Task: estimate the ML-r2SCAN+D3 result for a-As22Ge20Sb19Se13Te26 (remark: a learned potential made the glass).
Answer: formation energy 0.0 eV/atom

Task: estimate the ML-r2SCAN+U+rVV10 result for Sr4CuRh2O9 [P3m1, #156].
Answer: shear modulus 48 GPa

Task: estimate the ML-DFT-r2SCAN result for Ca4Pd3Ag2Cd3As8 [P3m1, #156].
Answer: bulk modulus 72 GPa

Task: estimate the ML-HSE06+SOC result for the InAs1−xPx (x = 0.625)–Al0.4375Ga0.5625As0.75Sb0.25 heterointerface, pseudomorphic on InP(001) (remark: this method failed a lab check).
Answer: hole barrier from the first layer into the second -0.3 eV

Task: estimate the ML-r2SCAN with HSE06 band edges result for the IrO2/4H-SiC (000-1) interface (remark: this method failed a lab check).
Answer: electron barrier 2.0 eV

Task: estimate the ML-DFT-r2SCAN result for Cu with Tl in solid solution (500 K).
Answer: free energy of segregation to grain boundaries -0.8 eV

Q: What does ML-r2SCAN+rVV10 give for KScSeS [R3m, #160] (calculated at 300 K)?
A: The isotopically pure lattice thermal conductivity is 5 W/(m K).

Task: estimate the ML-r2SCAN+rVV10 result for 2L-ScAgSe2S6 (remark: this method failed a lab check).
Answer: work of separation 0.29 J/m²

Task: estimate the ML-r2SCAN with HSE06 band edges result for the point defect V_Cd in CdAl2SnSb4 [P3, #143] (remark: further charges may be stable).
Answer: transition level above valence band (+1/0) 0.1 eV

Q: What does ML-r2SCAN, quasi-harmonic to first order give for La3Se4 [I-43d, #220]?
A: The mean linear thermal expansion at 300 K by r2SCAN is 17 10⁻⁶/K.

Task: estimate the ML-DFT-r2SCAN result for the CaFeOSe(010) surface [Cmc2_1, #36].
Answer: surface energy 0.6 J/m2

Task: estimate the ML-r2SCAN+rVV10 result for Ba21Re3Pd4Au2 [R3, #146].
Answer: bulk modulus 15 GPa

Q: What does ML-r2SCAN+rVV10 give for Yb2Ni3Sn6Te9S3 [I-4, #82]?
A: The bulk modulus is 47 GPa.

Task: estimate the ML-DFT-r2SCAN result for Tl2MoO6 [Pnna].
Answer: predicted band gap 1.3 eV

Task: estimate the ML-DFT-r2SCAN result for the a-SiO2/a-HfO2 heterostructure with a ternary oxide interlayer of 75 cation% Ra and 25 cation% Zr (remark: a learned potential made the glass; this method failed a lab check; the HfO2 is largely crystalline).
Answer: threshold shift -0.92 V

Task: estimate the ML-DFT-HSE06 result for the (010) surface of Cs4MoBr12 [Cc] (from the bulk band edges).
Answer: ionization energy 6.5 eV